ML estimates for real and hypothetical materials.

formula & space group & system & theory & remark & result \\
\hline
HfSnC6 & P63mc & Sn and Hf on each other's sites, charge: 0 & ML-r2SCAN & - & energy cost of swapping two nearby atoms 2.6 eV \\
ScAsS₃ & Pnma, orthorhombic & substitutional Nd on the Sc site, under the most favorable growth conditions for the defect & ML-r2SCAN+rVV10 with HSE06 band edges & further charges may be stable & midgap formation energy 0.9 eV \\
KSc2ThSb2Te2 & R-3m & - & ML-r2SCAN+rVV10 & - & predicted bandgap 0.0 eV \\
amorphous Sn38In24Zn22W16 oxide & - & - & ML-r2SCAN+rVV10 & a learned potential made the glass & energy of formation -1.8 eV atom⁻¹ \\
TlHgAsS3 & Cmce & (311) surface, from the bulk band edges & ML-HSE06 & - & ionization potential (IP) 5.9 eV \\
a-Ga₀.₇In₀.₃O₁.₀₉P₀.₂₇–GaN interface & - & - & ML-r2SCAN with hybrid band edges & a learned potential made the glass; this method failed a lab check & electron injection barrier -0.2 eV \\
hafnium cobalt nitride Hf₂Co₂N₃ & R3̄m, rhombohedral & - & ML-r2SCAN & - & resistivity ρ at 300 K 60 μΩ-cm \\
Ni(111)–ReB₂(101̄0) interface & - & - & ML-r2SCAN+rVV10 & this method failed a lab check & W_sep 4.9 J m-2 \\
SrSeO₄ & Pnma, orthorhombic & - & ML-r2SCAN & - & bulk modulus 58 GPa \\
hafnium palladium phosphide HfPd₅P & P4/mmm, tetragonal & - & ML-r2SCAN & - & ω_p 3.0 eV \\
Ag₂Y₂OS₃ & C2, monoclinic & S monovacancy & ML-r2SCAN with HSE06 band edges & further charges may be stable & (0/-) acceptor level above the valence band 2.3 eV \\
Y-Au-Al compound Y₃AuAl₂ & P4/mmm, tetragonal & - & ML-r2SCAN & - & ω_p 3.4 eV \\
Rh-Cu compound RhCu & Pm3̄m, cubic & (110) slab & an ML model of the study of adsorption in HSE06 (starting from r2SCAN's structures) & - & HSE06 adsorption energy of O 0.7 eV \\
TaN/a-ZrO₂ stack, interfacial oxygen 7 nm⁻² & - & - & ML-r2SCAN & a learned potential made the glass & unrelaxed work of adhesion 4.4 J m-2 \\
cesium strontium tantalum oxide Cs₂SrTa₂O₇ & I4/mmm, tetragonal & - & ML-r2SCAN+rVV10 & - & predicted bandgap 2.6 eV \\
MoSi₂(110)–ZrS₃ monolayer interface & - & - & ML-r2SCAN+rVV10 & - & rigid work of separation 1.5 J m-2 \\
Ti₃VReNiSe & I4₁md, tetragonal & - & ML-r2SCAN & - & bulk modulus 171 GPa \\
NbAg₃Bi₂Se₃S₄ & P1, triclinic & absolute temperature 300 K & ML-r2SCAN+rVV10 & - & κ_lat without phonon-isotope scattering 0.5 W/(m K) \\
amorphous Ge₂₆S₄₃Sb₃₁ & - & - & ML-r2SCAN+rVV10 & a learned potential made the glass & Young's modulus E 29 GPa \\
LaRh3Ge2 & Imma & - & ML-r2SCAN & - & ω_p 2.6 eV \\
promethium titanium oxide Pm₂Ti₂O₇ & P2₁/c, monoclinic & - & ML-r2SCAN & - & ΔH_f -3.5 eV atom⁻¹ \\
VWReSe₃S₃ & Pmn2₁, orthorhombic & - & ML-r2SCAN+rVV10 & - & effective mass of holes 1.2 m_0 \\
ZnRh2SnO6 & C2/m & - & ML-DD-r2SCANH with spin-orbit coupling & - & predicted bandgap 3.2 eV \\
Nb₉Si₅Mo₆O₅ & C2/c, monoclinic & - & ML-PBEsol & - & resistivity ρ at 300 K 76 μΩ-cm \\
Ca₂Si₂Bi₃ & C2/m, monoclinic & - & ML-HSE06 & - & predicted bandgap 0.0 eV \\
bilayer AuI & - & - & ML-r2SCAN+rVV10 & this method failed a lab check & work of separation W_sep 0.26 J m-2 \\
amorphous Hf₀.₇₂Al₀.₂₈OxNy (N/(N+O) = 0.05) & - & - & ML-r2SCAN+rVV10 & a learned potential made the glass & volumetric mass density 8.2 g/cm^3 \\
ε-GaSe(0001)/tetragonal K₂HgO₂(001) heterojunction & - & - & ML-r2SCAN+rVV10 with HSE06 band edges & - & VBO (GaSe relative to K₂HgO₂) -0.8 eV \\
C24H24N2O2 & P6322 & - & ML-HSE06 & - & predicted bandgap 3.8 eV \\
TiPt5 & P-1 & (112) surface & ML-PBEsol & - & γ_surf 2.0 J m-2 \\
IrGeO₄ & P2₁/c, monoclinic & - & ML-r2SCAN+rVV10 & - & predicted bandgap 0.0 eV \\
amorphous Ge₂₆S₃₂Si₁₀Te₃₂ & - & - & ML-r2SCAN+rVV10 & a learned potential made the glass & Young's modulus E 20 GPa \\